{"compound": "non-crystalline 44SnO2–24SiO2–18WO3–14ZnO (mol%)", "method": "ML-r2SCAN+rVV10", "remark": "a learned potential made the glass", "formation energy [eV/atom]": -2.1}
{"compound": "cubic Br12 Pd1 Po1 Rb4", "space_group": "Fm-3m, #225", "method": "ML-r2SCAN and r2SCAN+rVV10", "static permittivity": 8}
{"compound": "LaYO3/BiIn0.5Y0.5O3 on LaYO3(001)", "method": "an ML model of a dielectric-dependent hybrid with spin–orbit coupling", "remark": "this method failed a lab check", "hole barrier from the first layer into the second [eV]": -0.7}
{"compound": "tetragonal MnPd(001) contact on cubic KHgF3(100)", "method": "ML-r2SCAN+rVV10 with HSE06 band edges", "remark": "this method failed a lab check", "electron barrier [eV]": -0.1}
{"compound": "tetragonal AlGaAs2(001) [zincblende (100)] grown on hexagonal MoS2(0001)", "method": "ML-r2SCAN+rVV10 with HSE06 band edges", "valence offset (film less substrate) [eV]": 0.8}
{"compound": "tetragonal Ge4 Hf3 Y2", "space_group": "P41212, #92", "system": "(103)-oriented surface", "method": "an ML model of the study of adsorption in HSE06 (starting from r2SCAN+rVV10's structures)", "adsorption energy of CO by HSE06 [eV]": -2.8}
{"compound": "monoclinic B1 Co1 H2 Na1 O9 P2", "space_group": "P21/c, #14", "method": "ML-HSE06", "electronic permittivity": 2.5}
{"compound": "orthorhombic Al1 P1 S1 Zn1", "space_group": "Pmc21, #26", "system": "Cu on the Zn site (Cu(Zn))", "method": "an ML model of the study of a defect (r2SCAN, against HSE06's band edges, with one trapped carrier's self-interaction removed)", "remark": "further charges may be stable", "defect's formation energy in mid-gap, under the growth that favours it [eV]": 0.2}
{"compound": "LaY0.75Al0.25O3/AgNb0.75Ta0.25O3 heterojunction (substrate: CaZr0.75Ti0.25O3(001))", "method": "an ML model of a dielectric-dependent hybrid with spin–orbit coupling", "remark": "this method failed a lab check", "electron barrier from the first layer into the second [eV]": -3.5}
{"compound": "tetragonal B1 Na1 O4 Si1", "space_group": "I-4, #82", "method": "ML-r2SCAN+rVV10", "shear modulus [GPa]": 63}
{"compound": "Ir in Mo at 600 K", "method": "ML-r²SCAN", "free energy of segregation to grain boundaries [eV]": -1.3}
{"compound": "bilayer Nb3TeCl7", "method": "ML-r2SCAN+rVV10", "remark": "this method failed a lab check", "work of separation [J/m²]": 0.24}
{"compound": "orthorhombic Mg2 O4 Zr1", "space_group": "Imma, #74", "method": "ML-r²SCAN", "hole mass [m_e]": 2.5}
{"compound": "tetragonal Ga3 Ge1 Zn12", "space_group": "P4/mmm, #123", "method": "ML-r²SCAN", "bulk modulus [GPa]": 78}
{"compound": "tetragonal Ir1 Mg1 Pt1 Sc1", "space_group": "P4mm, #99", "method": "ML-r²SCAN", "plasma frequency [eV]": 3.4}
{"compound": "rhombohedral Ca6 Co3 O12 Ru1", "space_group": "R32, #155", "method": "ML-r2SCAN+U and HSE06", "static permittivity": 16}